Surrogate-model predictions

monoclinic HfO2 (P21/c), La on Hf's site next to interstitial N; ML-HSE06 (remark: shallow levels aren't counted); transition level above valence band (+3/+2) 0.31 eV
beta-Si3N4 (P63/m), C on Si's site next to Ga on N's site; ML-estimated HSE06 (remark: shallow levels aren't counted); transition level above valence band (-1/-2) 3.8 eV
β-Ga2O3 (C2/m), F on O's site next to Na on Ga's site; ML-estimated HSE06 (remark: shallow levels aren't counted); transition level above valence band (0/-1) 1.08 eV
wurtzite beryllium oxide, Li at the Be position neighboring N at the O position; ML-estimated HSE06 (remark: shallow levels aren't counted); transition level above valence band (-1/-2) 4.24 eV
germanium, substitutional Te neighboring Cr at an interstitial site; estimated HSE06 (remark: shallow levels aren't counted); transition level above valence band (+2/+1) 0.61 eV
zinc-blende SiGe (F-43m), Al on Ge's site next to Mn on Si's site, an ordered alloy; ML-predicted HSE06 (remark: shallow levels aren't counted); transition level above valence band (0/-1) 0.54 eV
α-quartz SiO2 (P3221), N on O's site next to interstitial O; estimated HSE06 (remark: shallow levels aren't counted); transition level above valence band (+1/0) 1.83 eV
wurtzite GaN (P63mc), S on N's site next to Si on N's site; ML-HSE06 (remark: shallow levels aren't counted); transition level above valence band (+2/+1) 0.85 eV
C-type scandium oxide, I at the O position neighboring N at the O position; ML-predicted HSE06 (remark: shallow levels aren't counted); transition level above valence band (+5/+4) 1.03 eV
silicon, substitutional As neighboring Na at an interstitial site; ML-predicted HSE06 (remark: shallow levels aren't counted); transition level above valence band (+2/0) 0.87 eV
wurtzite AlN (P63mc), Se on N's site next to Sr on Al's site; ML-HSE06 (remark: shallow levels aren't counted); transition level above valence band (0/-1) 5.57 eV
hafnium silicate (I4_1/amd, tetragonal), Mo at the Hf position neighboring Nb at the Hf position; ML-predicted HSE06 (remark: shallow levels aren't counted); transition level above valence band (+1/0) 3.63 eV
HZO (Pc, monoclinic), Al at the Hf position neighboring N at an interstitial site, ordered arrangement of the alloy atoms; ML-predicted HSE06 (remark: shallow levels aren't counted); transition level above valence band (0/-1) 2.97 eV
carbon (Fd-3m, cubic), substitutional Sn neighboring Na at an interstitial site; ML-predicted HSE06 (remark: shallow levels aren't counted); transition level above valence band (+1/-1) 5.09 eV
rutile tin dioxide (P4_2/mnm, tetragonal), Sc at the Sn position neighboring H at an interstitial site; ML-estimated HSE06 (remark: shallow levels aren't counted); transition level above valence band (+1/0) 0.45 eV
ceria (CeO2) (Fm-3m, cubic), Ti at the Ce position neighboring a vacant O site; ML-predicted HSE06 (remark: shallow levels aren't counted); transition level above valence band (+1/0) 3.03 eV